Estimates only: a machine-learned model predicted what each named method would give, and no value below is a calculation or measurement. Some random noise has been added.

Estimated HSE06 puts the binding energy (separated minus paired, all defects neutral) for the 1NN complex of one Ag atom in an interstitial position with substitutional In on the Si site in SiGe (F-43m) at 1.40 eV.
At the estimated HSE06 level, the pair stabilization energy (energy saved by combining two neutral defects into a neutral complex) for a single Sn atom replacing Ge and an interstitial Ru atom side by side in SiGe, ordered as zinc blende (the real alloy is random) is 0.04 eV.
The estimated HSE06 attachment energy (one extra neutral interstitial joining a neutral cluster, positive if bound) for the dopant-decorated vacancy Sb3V in Si (Fd-3m) with a single Cl interstitial attached is about 2.20 eV.
The estimated HSE06 functional places the stepwise interstitial binding energy for a single Pd interstitial attached to the dopant-decorated vacancy Al2V in Ge (Fd-3m) (remark: all defects neutral) at about 2.91 eV.
For the neutral-pair binding energy (positive when the pair is more stable than its separate neutral parts) of Bi occupying one Si site paired with one Mo atom in an interstitial position at nearest-neighbour distance in silicon, estimated HSE06 yields about -0.07 eV.
For Si containing one Hf atom in an interstitial position attached to a single Sn2V defect (remark: all defects neutral), the interstitial-to-cluster binding energy at the estimated HSE06 level of theory is about 2.4 eV.
In the case of the first-neighbour pair formed by Pt substituting for Ge and the Nb_Ge substitutional defect in SiGe, the binding energy (energy released when two neutral defects form a neutral pair) from estimated HSE06 is 1.6 eV.
Turning to Zr on the Ge sublattice paired with the Mn_Ge substitutional defect at nearest-neighbour distance in SiGe (remark: all defects neutral), the estimated HSE06 binding energy amounts to 1.0 eV.
Q: What is the estimated HSE06 defect binding energy (pair and separate parts all uncharged, positive means bound) for the nearest-neighbour pair of a substitutional Al atom and a single Ru atom replacing Si in silicon? A: 0.1 eV.
Estimated HSE06 puts the binding energy (cost of moving the two defects far apart, all species neutral) for Re occupying one Si site directly beside the Ag_i defect in SiGe (F-43m) at 1.66 eV.
